formula, symmetry, theory, 589 nm absorption coefficient due to k-conserving transitions [per μm]
BaSr3Te4, Pm-3m, ML-r²SCAN+rVV10 shifted to the HSE06 gap, 0.0
K4Tl4SeS6O, P-1, ML-r²SCAN shifted to the HSE06 gap, 2.1
CuSc17Ir6O36 (copper scandium iridium oxide), P1, ML-r²SCAN shifted to the HSE06 gap, 5.3
ZnMnSc2O6 (zinc manganese scandium oxide), P2_1/c, ML-r²SCAN+U shifted to the HSE06 gap, 0.0
RbYbBr3, Pnma, ML-r²SCAN shifted to the HSE06 gap + spin-orbit coupling, 0.0
Zn2(TeO3)F2, Pnma, ML-r²SCAN shifted to the HSE06 gap, 0.0
LiCN, Pmmn, ML-r²SCAN shifted to the HSE06 gap, 0.0
GdPSe2S2, P-1, ML-r²SCAN+rVV10 shifted to the HSE06 gap, 0.0
NaLuHfS4 (sodium lutetium hafnium sulfide), P2/m, ML-r²SCAN shifted to the HSE06 gap, 0.0
TaI5, P-1, ML-r²SCAN+rVV10 shifted to the HSE06 gap, 16.3
Er3Tm3O8F2, C2/m, ML-r²SCAN shifted to the HSE06 gap, 0.0
AuGaTe2 (gold gallium telluride), P1, ML-r²SCAN+rVV10 shifted to the HSE06 gap, 11.3